Crystal; Space group; Method; n at 589 nm
P26H29NpO6; P1; ML-r2SCAN+rVV10 shifted to the HSE06 gap; 2.03
Li2Cd8Ni9TeO27; C2; ML-r2SCAN+U shifted to the HSE06 gap; 2.63
barium lanthanum iron oxide Ba2LaFe11O20; Cm; ML-r2SCAN shifted to the HSE06 gap + SOC; 2.31
potassium calcium magnesium fluoride K4CaMgF16; P-1; ML-r2SCAN shifted to the HSE06 gap; 1.58
cesium rubidium thallium bromide Cs2RbTlBr6; P21/c; ML-r2SCAN+rVV10 shifted to the HSE06 gap; 1.90
titanium tin tungsten oxide TiSnWO7; C2; ML-r2SCAN shifted to the HSE06 gap; 2.31
Y5Cu4TeNO12; C2/c; ML-r2SCAN shifted to the HSE06 gap; 2.39
lithium scandium fluoride Li3ScF9; Cc; ML-r2SCAN shifted to the HSE06 gap; 1.67
CaLaSc6Fe3SnO18; P1; ML-r2SCAN+U shifted to the HSE06 gap; 2.11
manganese aluminum oxide Mn2AlO4; Pnma; ML-r2SCAN+U shifted to the HSE06 gap; 2.21
Ti2H3RbN10O3; P21/c; ML-r2SCAN+rVV10 shifted to the HSE06 gap; 2.07
LuSbBr6; C2; ML-r2SCAN+rVV10 shifted to the HSE06 gap; 2.24